Approximate values from a learned model for real and hypothetical materials:

* 1L-TiS3/WSi2 (110) interface: ML-r2SCAN+rVV10 rigid work of separation 1.9 J m⁻²